According to ML-r²SCAN, Ge2SiSe6 (space group Ibam) has a mean lattice thermal conductivity with one isotope of each element at 300 K by the Boltzmann equation in r2SCAN of 1.52 W/(m K).